Estimated by a model fitted to DFT

ML-estimated r2SCAN+rVV10 predicts that P4/mcc NbTe4(100) on I41/amd TbAsO4(100) (remark: this method failed a lab check: work of separation) has a work of separation of 0.42 J/m².

ML-estimated r2SCAN+rVV10 predicts that P63/mmc Re(0001) on I4/mcm Pt3Ge(211) has a work of separation of 4.34 J/m².